Predictions of a model fitted to DFT for real and hypothetical materials

Ba2ZnB2S6 in C2/m by ML-r²SCAN+rVV10 -> bulk modulus 41.9 GPa
Co3BeAl2 in P4/mmm by ML-r²SCAN -> bulk modulus 194 GPa